However they are worded, all statements below give machine-learned estimates of the named method's results, not calculations or measurements. Some random noise has been added.

Result for a La_Ge-Be_Ge pair in Ge, ML-predicted HSE06 level, binding energy for neutral pair from neutral constituents (energy cost of separating the pair): about 0.97 eV.
[ML-predicted HSE06] The incremental interstitial binding energy for the S_i defect added to the vacancy-centred SbV cluster in silicon (remark: all defects neutral) is about 4.3 eV.
We consider the defect in α-germanium made by adding H at an interstitial site to the Se4V cluster (remark: all defects neutral), for which the ML-predicted HSE06 interstitial trapping energy is about 1.0 eV.
For interstitial chromium paired with a cadmium-for-germanium substitution (Cr<sub>i</sub>–Cd<sub>Ge</sub>) in zincblende SiGe (F-43m, an ordered alloy), the binding energy (positive if they attract) (between neutral defects) at the ML-predicted HSE06 level of theory is about 1.8 eV.
The total vacancy-dopant binding energy obtained with ML-predicted HSE06 for a single S2InV defect in Ge (germanium) (remark: all defects neutral) is 5.54 eV.
Applied to the Nb–Ru complex (Nb(Ge)–Ru(Ge)) in diamond-cubic germanium, ML-predicted HSE06 gives the binding energy (positive if they attract) (between neutral defects) as about 1.9 eV.
Applied to a vacant site bordered by two Ge in substitutional positions in diamond cubic Si (Fd-3m) (remark: all defects neutral), ML-predicted HSE06 gives the total binding energy as about 1.1 eV.
For a nearest-neighbor Sc(Si)–Zr(Si) pair in silicon (Si), ML-predicted HSE06 gives the binding energy for neutral defects (> 0 is attractive) as 2.5 eV.
The ML-predicted HSE06 trap binding energy (last interstitial only, all species neutral, positive if trapped) for a single Nb interstitial trapped by a dopant-vacancy complex of composition Al4V in α-Ge is 2.0 eV.
The binding energy for neutral pair from neutral constituents (positive means attraction) for the Nb-Fe pair (Nbᵢ–Fe_Ge) in zinc-blende SiGe (F4̄3m, no. 216, ordered alloy), according to ML-predicted HSE06, is 2.07 eV.
The table lists the ML-predicted HSE06 binding energy (positive if they attract) (between neutral defects) for a nearest-neighbor Al<sub>i</sub>–N<sub>Ge</sub> pair in zinc-blende Si<sub>0.5</sub>Ge<sub>0.5</sub> (an ordered alloy) as about 3.97 eV.
In this work, the complex binding energy (neutral pair from neutral constituents, > 0 is attractive) for a complex of interstitial S and interstitial Ni in zinc-blende SiGe (long-range-ordered alloy) at the ML-predicted HSE06 level is 0.94 eV.
Our ML-predicted HSE06 estimate of the binding energy (positive if bound) for neutral pair from neutral constituents for Ni replacing Si paired with the Cu interstitial (Ni_Si–Cuᵢ) in zinc-blende SiGe (an ordered alloy) is 1.9 eV.
For Te$_\text{Si}$–Ta$_\text{i}$ in Si-I, ML-predicted HSE06 gives the pair binding energy (positive if bound) for neutral pair from neutral constituents as 0.6 eV.
The ML-predicted HSE06 data give the pair binding energy (neutral pair from neutral constituents, energy cost of separating the pair) for a complex of substitutional rhenium and substitutional beryllium in germanium (Ge) as 0.1 eV.
